Rough figures, taken from calculations and perturbed at random.

With approximate r²SCAN+rVV10, the interfacial work of separation for a CuS (0001) [P6₃/mmc]/RbTbSe₂ (0001) [R-3m] junction (remark: this method failed a lab check: work of separation) is about 1.14 J/m^2.
Question: For the interface between W (110) and C49-structured TiSi₂ (111) (remark: this method failed its lab check), what is the interfacial work of separation in approximate r²SCAN+rVV10? Answer: 4.38 J/m^2.
Applied to the interface between Re (0001) and TiC (110), approximate r²SCAN+rVV10 gives the interfacial work of separation as 5.51 J/m^2.
The approximate r²SCAN+rVV10 result for the interfacial work of separation of a Li₂O (111) [Fm-3m]/MgAl₂O₄ (111) [Fd-3m] junction is 2.9 J/m^2.
Q: What is the approximate r²SCAN+rVV10 interfacial work of separation for a TaSi₂ (0001) [P6₄22]/CdSe (10-10) [P6₃mc] junction (remark: this method failed a lab check: work of separation)? A: about 1.55 J/m^2.
Applied to an Ag₂O₃ (110) [Fdd2]/SrV₂O₆ (101) [Pnma] junction, approximate r²SCAN+rVV10 gives the interfacial work of separation as about 0.42 J/m^2.
We consider a LiGa (100) [Fd-3m]/Fe₃O₄ (100) [Fd-3m] junction, for which the approximate r²SCAN+rVV10 interfacial work of separation is about 1.8 J/m^2.
The approximate r²SCAN+rVV10 interfacial work of separation for a Co₂Si (001) [Pnma]/BeF₂ (10-10) [P3₁21] junction (remark: this method failed a lab check: work of separation) is about 1.16 J/m^2.
Checked the approximate r²SCAN+rVV10 interfacial work of separation for a NdCuS₂ (001) [P2₁/c]/RbSmS₂ (0001) [R-3m] junction and got 0.39 J/m^2.
Method: approximate r²SCAN+rVV10; property: interfacial work of separation; structure: an AuSn (10-11) [P6₃/mmc]/MoSi₂ (001) [I4/mmm] junction; value: about 1.9 J/m^2.
The approximate r²SCAN+rVV10 interfacial work of separation for a CdTe (110) [F-43m]/Ba₂CaWO₆ (112) [I4/m] junction is 0.6 J/m^2.
The predicted interfacial work of separation for Im-3m Cs(100) on C2/m Nb6C5(021), using approximate r²SCAN+rVV10, is about 0.34 J/m^2.
If approximate r²SCAN+rVV10 is used for a NbO (100) [Pm-3m]/TlSbTe₂ (10-11) [R-3m] junction (remark: this method failed a lab check: work of separation), the resulting interfacial work of separation is 2.08 J/m^2.
Note on the interface between Ba (110) and α-cristobalite-structured SiO₂ (101) (remark: this method failed its lab check): interfacial work of separation with approximate r²SCAN+rVV10 is about 1.5 J/m^2.
Property: interfacial work of separation; system: Fm-3m Co2FeAl(100) on Pnma SrSnO3(010) (remark: this method failed a lab check: work of separation); approximate r²SCAN+rVV10 value: about 2.03 J/m^2.
Method: approximate r²SCAN+rVV10; property: interfacial work of separation; structure: the interface between CuAu (101) and ZrSiO₄ (101) (remark: this method failed a lab check: a work of adhesion's change between two substrates); value: 1.12 J/m^2.
Next is an InBr (010) [Cmcm]/GaSb (110) [F-43m] junction, where approximate r²SCAN+rVV10 puts the interfacial work of separation at about 0.48 J/m^2.
Evaluating the interfacial work of separation for a Bi₁₂GeO₂₀ (100) [I23]/HfO₂ (001) [Pbca] junction with approximate r²SCAN+rVV10 gives about 2.07 J/m^2.
